Estimated by a model fitted to DFT

{"compound": "Cmcm ScGe(010) on I41/amd TiO2(101)", "method": "estimated r²SCAN+rVV10", "remark": "this method failed a lab check: work of separation", "work per unit area to separate the interface into two free surfaces [J/m2]": 1.4}
{"compound": "cubic Mo3Si (111)/cubic Ge (111)", "method": "estimated r²SCAN+rVV10", "remark": "this method failed a lab check: work of separation", "work per unit area to separate the interface into two free surfaces [J/m2]": 3.4}
{"compound": "orthorhombic Pb3O4 (110)/cubic SrF2 (111)", "method": "estimated r²SCAN+rVV10", "work per unit area to separate the interface into two free surfaces [J/m2]": 0.3}
{"compound": "rhombohedral RbSmSe2 (0001)/monoclinic YNbO4 (010)", "method": "estimated r²SCAN+rVV10", "work per unit area to separate the interface into two free surfaces [J/m2]": 0.3}
{"compound": "Mn5Si3-type Y5Si3 (10-10)/cubic NbO (100)", "method": "estimated r²SCAN+rVV10", "work per unit area to separate the interface into two free surfaces [J/m2]": 3}
{"compound": "fcc Au (111)/M'-GdTaO4 (010)", "method": "estimated r²SCAN+rVV10", "remark": "this method failed a lab check: work of separation", "work per unit area to separate the interface into two free surfaces [J/m2]": 0.5}
{"compound": "tetragonal PaAs2 (001)/fcc Pt (100)", "method": "estimated r²SCAN+rVV10", "work per unit area to separate the interface into two free surfaces [J/m2]": 3.7}
{"compound": "Pm-3m BaNbO3(110) on C2/m Ni3Sn4(001)", "method": "estimated r²SCAN+rVV10", "work per unit area to separate the interface into two free surfaces [J/m2]": 1.1}
{"compound": "cubic NaBr (100)/cubic CdSe (100)", "method": "estimated r²SCAN+rVV10", "work per unit area to separate the interface into two free surfaces [J/m2]": 0.5}
{"compound": "tetragonal Ba2SnO4 (001)/hexagonal YCuO2 (11-22)", "method": "estimated r²SCAN+rVV10", "work per unit area to separate the interface into two free surfaces [J/m2]": 1}
{"compound": "CsCl-type NdCd (110)/monoclinic TiO (20-1)", "method": "estimated r²SCAN+rVV10", "work per unit area to separate the interface into two free surfaces [J/m2]": 2}
{"compound": "AgMg (110)/Ti-terminated TiB2 (0001)", "method": "estimated r²SCAN+rVV10", "remark": "this method has passed no lab check, and failed one on pairs that react", "reversible work per unit area to separate the interface into two free surfaces [J/m2]": 3.2}
{"compound": "AgMg (110)/NiSi2 (110)", "method": "estimated r²SCAN+rVV10", "remark": "this method has passed no lab check, and failed one on pairs that react", "reversible work per unit area to separate the interface into two free surfaces [J/m2]": 2}
{"compound": "orthorhombic BaAg2 (112)/zinc-blende ZnTe (110)", "method": "estimated r²SCAN+rVV10", "remark": "this method failed a lab check: work of separation", "work per unit area to separate the interface into two free surfaces [J/m2]": 0.9}
{"compound": "Pt (001)/Ti-terminated Ti2AlN (0001)", "method": "estimated r²SCAN+rVV10", "remark": "this method has passed no lab check, and failed one on pairs that react", "reversible work per unit area to separate the interface into two free surfaces [J/m2]": 6.7}
{"compound": "Au(001) on Nb-ended Nb2AlC(0001) (211 MAX structure)", "method": "estimated r²SCAN+rVV10", "remark": "this method has passed no lab check, and failed one on pairs that react", "reversible work per unit area to separate the interface into two free surfaces [J/m2]": 4.4}